# ML-estimated lattice constant a of CuRhP (No. 189): 6.15 Angstrom
# ML-estimated lattice constant a of NiRhP (No. 198): 4.08 Angstrom